Estimates, from a fitted model

For each compound: ML-estimated formation enthalpy per atom [eV/at.]; ML-estimated Debye characteristic temperature [K]; ML-estimated linear thermal expansion coefficient [10⁻⁶/K]
antimony pentafluoride, -2.26, 230, 26.0
F-43m Cu8SnTe6, -0.18, 200, 14.2
In<sub>0.85</sub>Pb<sub>0.15</sub>Cu<sub>2</sub>, -0.02, 270, 19.6
Sn0.98Co0.02O2, -1.98, 550, 4.1
Gd<sub>5</sub>P<sub>3</sub>, -1.38, 250, 12.1
Ag<sub>2</sub>Sb, 0.01, 190, 21.5
HfGa<sub>1.19</sub>Zn<sub>1.81</sub>, -0.42, 340, 13.7
indium trihydride, 0.33, 230, 24.7
manganese nickel carbide (MnNi2C) (#225), -0.07, 360, 11.6
Li0.7FeO1.5C0.5, -1.48, 450, 13.7
NdRbH<sub>2</sub>N<sub>2</sub>, -0.77, 260, 16.4
Rb2NaGdCl6, -2.43, 200, 28.9
FePO<sub>3</sub>, -2.12, 490, 9.6
Nd<sub>0.25</sub>Gd<sub>0.75</sub>CoO<sub>2.968</sub>, -2.62, 490, 9.3
poly(dicarbon monofluoride), -0.37, 220, 34.0
YbSn2, -0.61, 210, 17.4
NbAl<sub>1.85</sub>Cu<sub>0.15</sub>, -0.42, 500, 10.4
BaB<sub>10</sub>, -0.32, 940, 5.7
GaGe, -0.01, 290, 13.3
CaSe2, -1.49, 270, 16.3
SmFeS3, -1.48, 310, 13.7
Rh<sub>3</sub>Se, -0.15, 310, 10.3
SnCdTl<sub>2</sub>Se<sub>4</sub>, -0.49, 150, 10.2
WSrO<sub>3</sub>, -2.58, 440, 8.0